Q: What does ML-DFT (r2SCAN) give for orthorhombic AuPd₂₄CuCd₃U₃ (space group Pmmn)?
A: The bulk modulus is 161 GPa.

Q: What does ML-DFT (r2SCAN) give for orthorhombic MnIrGa intermetallic (space group Pnma)?
A: The bulk modulus is 160 GPa.

Q: What does ML-r2SCAN+rVV10 give for KNa3MgIn4Te9 (space group P4/mcc)?
A: The bulk modulus is 24.4 GPa.

Task: estimate the ML-r2SCAN+U result for monoclinic iron molybdenum oxide FeMoO₃ (space group P2₁/c).
Answer: bulk modulus 186 GPa

Task: estimate the ML-DFT (r2SCAN) result for HoZrSn (space group Pnma).
Answer: bulk modulus 81 GPa

Task: estimate the ML-DFT (r2SCAN) result for monoclinic titanium cobalt telluride Ti₃Co₂Te (space group C2).
Answer: bulk modulus 134 GPa

Q: What does ML-r2SCAN+D4 give for monoclinic Ge₂MoS₇ (space group C2)?
A: The bulk modulus is 20.3 GPa.

Task: estimate the ML-r2SCAN+U result for La11Ti4O26 (space group P1).
Answer: bulk modulus 124 GPa